{"compound": "Ba5Y3Si3Ge3Pt", "space_group": "P-1", "method": "ML-r²SCAN", "predicted E_g [eV]": 0.00}
{"compound": "CaAg(001) (Cmcm) on top of Si2N2O(110) (Cmc2_1)", "method": "ML-r²SCAN+rVV10", "remark": "this method failed a lab check", "ideal work of separation [J m-2]": 2.24}
{"compound": "Cr2WO5", "space_group": "C2/c", "method": "ML-r²SCAN+U", "electron effective mass m* [mₑ]": 1.89}
{"compound": "SrAlGe", "space_group": "No. 187", "system": "aluminum–germanium anti-site defect pair, charge: 0", "method": "ML-r²SCAN+rVV10", "energy cost of swapping two nearby atoms [eV]": 0.59}
{"compound": "Rb4UO5", "space_group": "No. 2", "method": "ML-r²SCAN", "elastic shear modulus [GPa]": 18.1}
{"compound": "ordered Cd0.75Zn0.25Se", "space_group": "No. 121", "method": "ML-r²SCAN+D4", "K_0 [GPa]": 56}
{"compound": "LiNb2B6", "space_group": "P6/mmm", "method": "ML-r²SCAN", "Drude plasma energy ħΩ_p [eV]": 5.06}
{"compound": "Zn4O2NF", "space_group": "No. 82", "method": "ML-r²SCAN", "electron effective mass m* [mₑ]": 0.226}
{"compound": "AcAuCo2", "space_group": "No. 63", "system": "neutral vacancy on the actinium sublattice (VAc), Ac-rich", "method": "ML-r²SCAN", "defect formation enthalpy ΔH_f [eV]": 3.34}
{"compound": "amorphous Ca0.58W0.42O0.736N0.736", "method": "ML-r²SCAN+rVV10", "remark": "a learned potential made the glass", "density ρ [g/cc]": 5.18}
{"compound": "Si14H18N4S4", "space_group": "No. 146", "method": "ML-HSE", "predicted E_g [eV]": 3.81}
{"compound": "Li(110) on Y2SiO5(001)", "method": "ML-r²SCAN+rVV10 with HSE06 band edges", "barrier height Φ_Bn [eV]": 1.70}
{"compound": "amorphous As22Si22Se56", "method": "ML-r²SCAN+D3", "remark": "a learned potential made the glass", "energy of formation [eV atom⁻¹]": -0.24}
{"compound": "Bi2ZnO4", "space_group": "No. 2", "method": "ML-r²SCAN", "elastic shear modulus [GPa]": 22.5}
{"compound": "Sb8Te9", "space_group": "No. 166", "system": "(0001) facet", "method": "ML-r²SCAN", "surface formation energy [J m-2]": 0.07}
{"compound": "Ti8NiSb2", "space_group": "No. 12", "system": "(40-1) facet", "method": "ML-r²SCAN+rVV10", "surface formation energy [J m-2]": 1.83}
{"compound": "NaSbO3–KTa0.5Nb0.5O3 heterointerface, (001) orientation, at the in-plane lattice constant of Sr0.5Pb0.5Hf0.25Sn0.75O3", "method": "an ML model of a dielectric-dependent hybrid + spin-orbit coupling", "remark": "this method failed a lab check", "ΔE_c (KTa0.5Nb0.5O3 relative to NaSbO3) [eV]": 1.01}
{"compound": "Gd2WO6", "space_group": "No. 60", "method": "ML-r²SCAN+U and HSE06", "ε(0)": 20.9}
{"compound": "Pt5Si3", "space_group": "Pbam", "system": "(041) surface", "method": "ML-r²SCAN", "r2SCAN-calculated oxygen adsorption energy ΔE_O [eV]": -0.55}
{"compound": "Pt3Si/O-terminated diamond(100)", "method": "ML-r²SCAN", "interface energy [J m-2]": -0.98}
{"compound": "Ca2Ge3O8", "space_group": "No. 12", "system": "(010) facet, from the bulk band edges", "method": "ML-HSE", "VBM depth below vacuum [eV]": 7.59}
{"compound": "GaAs0.8125P0.1875–In0.0625Ga0.9375As heterointerface, (001) orientation, at the in-plane lattice constant of GaAs", "method": "ML-HSE06 + spin-orbit coupling", "remark": "this method failed a lab check", "ΔE_v (GaAs0.8125P0.1875 relative to In0.0625Ga0.9375As) [eV]": -0.09}
{"compound": "LaNi3Ga4", "space_group": "P4/mmm", "method": "ML-r²SCAN", "Drude plasma energy ħΩ_p [eV]": 5.29}
{"compound": "NaY(SO3)F2", "space_group": "No. 62", "method": "ML-r²SCAN", "K_0 [GPa]": 57}